Surrogate-model predictions for known or invented materials:

Compound, Symmetry, System, Theory, VBM depth below vacuum [eV]
VO(AsO₄) (vanadyl arsenate), P4/n, "(001) slab, from the bulk band edges", ML-HSE06 hybrid DFT, 9.68